Estimated by a model fitted to DFT

At the ML-estimated r2SCAN+rVV10 level, the hexagonal HfB2(10-11)/orthorhombic VB(010) interface shows a work of interfacial separation of 5.3 J m-2.
According to ML-estimated r2SCAN+rVV10, the rhombohedral HgIn(01-12)/tetragonal W5Si3(110) interface has a work of interfacial separation of 2.24 J m-2.
According to ML-estimated r2SCAN+rVV10, I4/mmm Mn2Au(001) on I4/m Ta4N5(001) has a work of interfacial separation of 2.92 J m-2.
At the ML-estimated r2SCAN+rVV10 level, the orthorhombic InPO4(011)/defect chalcopyrite ZnAl2Se4(100) interface shows a work of interfacial separation of 1.41 J m-2.
According to ML-estimated r2SCAN+rVV10, Fm-3m Ag(100) on Cmcm ZrGe2(010) has a work of interfacial separation of 2.33 J m-2.
According to ML-estimated r2SCAN+rVV10, Pb(001) on Sr-ended SrVO3(001) (cubic perovskite structure) (remark: this method has passed no lab check, and failed one on pairs that react) has a work of separation (WoS) of 0.59 J m-2.
According to ML-estimated r2SCAN+rVV10, the rock-salt ThP(100)/bcc W(110) interface has a work of interfacial separation of 2.98 J m-2.
At the ML-estimated r2SCAN+rVV10 level, the B2 VTc(111)/CsCl-type TlCl(110) interface (remark: this method failed a lab check: work of separation) shows a work of interfacial separation of 1.55 J m-2.
At the ML-estimated r2SCAN+rVV10 level, Pm-3m TbHg(100) on Fm-3m Pd(100) shows a work of interfacial separation of 4.4 J m-2.
At the ML-estimated r2SCAN+rVV10 level, NiAl(110) on Li2O(111) (antifluorite structure) (remark: this method failed a lab check: a work of adhesion's change between two substrates) shows a work of separation (WoS) of 0.62 J m-2.
According to ML-estimated r2SCAN+rVV10, the hexagonal ZrB2(10-11)/cubic Mo3Ga(100) interface has a work of interfacial separation of 3.87 J m-2.
According to ML-estimated r2SCAN+rVV10, Pt3Sn(111) on ZrN(001) (rock salt structure) (remark: this method has passed no lab check, and failed one on pairs that react) has a work of separation (WoS) of 2.88 J m-2.